NbGe₂/AlN(0001) interface by ML-r2SCAN with HSE06 band edges (remark: this method failed a lab check) => electron barrier 2.59 eV
Ni3Sn4 on SiGe(110) by ML-r2SCAN with HSE06 band edges (remark: this method failed a lab check) => electron barrier 0.76 eV
TaCr₂/Si(110) interface by ML-r2SCAN with HSE06 band edges (remark: this method failed a lab check) => electron barrier 0.47 eV
NbB₂/3C-SiC(100) interface by ML-r2SCAN with HSE06 band edges (remark: this method failed a lab check) => electron barrier 0.50 eV
Zr3In on ZnS(001) by ML-r2SCAN with HSE06 band edges (remark: this method failed a lab check) => electron barrier 0.92 eV
Ta₂AlC/ZnS(001) interface by ML-r2SCAN with HSE06 band edges (remark: this method failed a lab check) => electron barrier 0.95 eV
Ru/6H-SiC(0001) interface by ML-r2SCAN with HSE06 band edges (remark: this method failed a lab check) => electron barrier 1.69 eV
Ta₂Ni/Ge(100) interface by ML-r2SCAN with HSE06 band edges (remark: this method failed a lab check) => electron barrier 0.57 eV
Ti₃Ir/CdS(0001) interface by ML-r2SCAN with HSE06 band edges (remark: this method failed a lab check) => electron barrier -0.31 eV
RuZn₃/3C-SiC(110) interface by ML-r2SCAN with HSE06 band edges (remark: this method failed a lab check) => electron barrier 0.63 eV
ScP/AlGaAs₂(110) interface by ML-r2SCAN with HSE06 band edges (remark: this method failed a lab check) => electron barrier 1.01 eV
InP₃/AlN(0001) interface by ML-r2SCAN with HSE06 band edges (remark: this method failed a lab check) => electron barrier 2.23 eV